{"compound": "intermetallic CrRh2Ir5", "space_group": "I4/mmm", "method": "ML-r²SCAN", "predicted band gap [eV]": 0.00}
{"compound": "KNb0.25Sb0.75O3/Sr0.5Pb0.5HfO3 on YInO3(001)", "method": "an ML model of a dielectric-dependent hybrid + spin-orbit coupling", "remark": "this method failed a lab check", "electron barrier from the first layer into the second [eV]": 2.57}
{"compound": "amorphous strontium silicon lanthanum oxynitride (Sr0.43Si0.42La0.15O0.795N0.467)", "method": "ML-HSE06", "remark": "a learned potential made the glass", "predicted gap with tail states [eV]": 3.46}
{"compound": "Nd6N3S4Br", "space_group": "Pnma", "system": "(001) facet, from the bulk band edges", "method": "ML-HSE06", "remark": "4f levels left out", "ionization energy [eV]": 5.70}
{"compound": "orthorhombic Cu3Sn(001) on trigonal GaPO4(0001), fit 2", "method": "ML-r²SCAN+rVV10 with HSE06 band edges", "remark": "this method failed a lab check", "electron barrier [eV]": 2.63}
{"compound": "hafnium niobium nitride (HfNbN)", "space_group": "P4/nmm", "method": "ML-HSE06", "predicted band gap [eV]": 0.00}
{"compound": "TaAl3/GaN(10-10) metal-semiconductor junction", "method": "ML-r²SCAN with HSE06 band edges", "remark": "this method failed a lab check", "electron barrier [eV]": 0.75}
{"compound": "orthorhombic CaAg(010) on cubic HfO2(111)", "method": "ML-r²SCAN+rVV10 with HSE06 band edges", "remark": "this method failed a lab check", "electron barrier [eV]": 0.61}
{"compound": "amorphous silicon tantalum oxynitride (Si0.68Ta0.32O1.466N0.463)", "method": "ML-r²SCAN", "remark": "a learned potential made the glass", "formation energy [eV/atom]": -2.38}
{"compound": "InGeF3", "space_group": "P21/m", "method": "ML-r²SCAN+rVV10", "hole mass [m_e]": 1.30}
{"compound": "Ti6Re3GeMo2", "space_group": "Cmmm", "method": "ML-r²SCAN", "shear modulus [GPa]": 71}
{"compound": "hafnium gallium nitride (HfGaN)", "space_group": "Cmcm", "system": "(111) facet", "method": "ML-r²SCAN+rVV10", "work function [eV]": 3.63}
{"compound": "amorphous yttrium silicon aluminum oxynitride (Y0.48Si0.37Al0.15O1.084N0.401)", "method": "ML-r²SCAN", "remark": "a learned potential made the glass", "predicted gap with tail states [eV]": 3.48}
{"compound": "tungsten oxide (WO3)", "space_group": "P21/m", "system": "(001) facet", "method": "ML-r²SCAN+D4", "ionization energy [eV]": 8.81}
{"compound": "ordered AuGe0.25Si0.75", "space_group": "P21/m", "system": "neutral Si vacancy defect, Si-rich conditions", "method": "ML-r²SCAN", "defect formation energy [eV]": 0.34}
{"compound": "calcium titanium telluride (Ca2TiTe4)", "space_group": "Pbca", "method": "ML-HSE06", "remark": "without LO-TO splitting", "top optical phonon [cm-1]": 261}